Estimated by a model fitted to DFT

Within ML-estimated HSE, Cu_Ga-Be_Ga in wurtzite GaN (remark: shallow levels aren't counted) is found to have a double acceptor level (−/2−) above Ev of 1.14 eV. O on Si's site next to interstitial O in diamond cubic Si (Fd-3m) was studied in ML-estimated HSE, where its E_bind (energy cost of separating the pair) for EF = Ev + Eg/2 equals 1.28 eV.